Learned estimates of DFT results for possibly hypothetical materials.

ML-r2SCAN and r2SCAN+rVV10 run on Fr4CsSr2Ca3Bi5 in C2/m finished: static dielectric constant κ = 12.6
ML-r2SCAN+U run on RbKCdO3 in P-1 finished: formation enthalpy = -1.17 eV/atom
ML-r2SCAN+rVV10 run on Nb(110) on CaSnO3(001) (orthorhombic perovskite structure) (remark: this method failed a lab check) finished: interfacial work of separation = 3.71 J m-2
ML-hybrid DFT (HSE06) run on Mn2Fe3Te3As5S2 in P21, As interstitial (As_i) (remark: further charges may be stable) finished: (0/+1) CTL above the VBM = 0.69 eV